Neural-network predictions for possibly hypothetical materials (not simulated directly):

| compound | theory | result |
|---|---|---|
| CaNb₂O₆ (100)/Mg₂NF (101) heterointerface | ML-r2SCAN+rVV10 with HSE06 band edges | ΔEv (CaNb₂O₆ relative to Mg₂NF) -2.6 eV |
| P4/n SrBr2(110) on P63/m Ba4Ta2O9(0001) | ML-r2SCAN+rVV10 with HSE06 band edges | ΔEv (SrBr₂ relative to Ba₄Ta₂O₉) 0.0 eV |
| Rb₂SnCl₆ (110)/TeO₃ (101̄1) heterointerface | ML-r2SCAN+rVV10 with HSE06 band edges | ΔEv (Rb₂SnCl₆ relative to TeO₃) 0.7 eV |
| AlGaN₂ (100) [wurtzite (11-20)]/Si (100) heterointerface | ML-r2SCAN+rVV10 with HSE06 band edges | ΔEv (AlGaN₂ relative to Si) -2.3 eV |
| Bi₂Al₄O₉ (100)/tetragonal BaTiO₃ (110) heterointerface, fit 2 | ML-r2SCAN+rVV10 with HSE06 band edges | ΔEv (Bi₂Al₄O₉ relative to BaTiO₃) 0.4 eV |
| I4/mmm Ca2ZnN2(001) on Fm-3m MgO(100) | ML-r2SCAN+rVV10 with HSE06 band edges | ΔEv (Ca₂ZnN₂ relative to MgO) 2.8 eV |
| InN (112̄0)/InN (112̄0) heterointerface, fit 2 | ML-r2SCAN+rVV10 with HSE06 band edges | ΔEv (film relative to the substrate) 0.1 eV |
| MgSc₂S₄ (110)/Sr₂PdO₃ (001) heterointerface | ML-r2SCAN+rVV10 with HSE06 band edges | ΔEv (MgSc₂S₄ relative to Sr₂PdO₃) -0.9 eV |